Estimated by a model fitted to DFT

surrogate r2SCAN predicts that interstitial Co diffusion in ZrO2 [P21/c] (monoclinic, charge +3) has a migration enthalpy of 3.19 eV.
ML-HSE06 gives substitutional Ga on the Si site next to the Nb-on-Si substitution in zinc-blende SiGe [F-43m] (an ordered alloy) (remark: shallow levels aren't counted) a transition level above valence band (0/-1) of 0.72 eV.